Estimates, from a fitted model

ML-estimated thermal conductivity [W/(m K)]:
Ga3Sr3Cs6As7 = 0.71
Lu5TaCdO11 = 2.0
Rb2ZnTe2 = 0.9
Nd0.02Yb0.98VO4 = 4.2
Mn2Ga2H2O9 = 3.1
Sn2In2S7 = 1.2
AlCoLiF6 = 3.5
Cd0.74Sr0.26F2 = 1.6